Values estimated by a neural network for possibly hypothetical materials

crystal  symmetry  theory  low-frequency dielectric constant
monoclinic MgCdS2  Cm  ML-r2SCAN and r2SCAN+rVV10  7.4
LaLuOS2  Pbcm  ML-r²SCAN  20.5
monoclinic BiHfF7  P21  ML-r2SCAN0  10.9
monoclinic Lu15BiO16Se8  Cm  ML-r2SCAN and HSE06  21.3
trigonal Rb2CaLaY3ThTe10  P-31m  ML-r2SCAN and r2SCAN+rVV10  11.8
triclinic Y2NiSiO6  P-1  ML-r²SCAN  13.3
monoclinic Ba2HfPtO6  C2/m  ML-r²SCAN  20.1
SrMn2As2  C2/m  ML-r²SCAN  17.5